formula; symmetry; theory; sunlight absorbed by an opaque piece [%]
Mn2CoSe2PtAl2; P-4m2; ML-r2SCAN; 57.6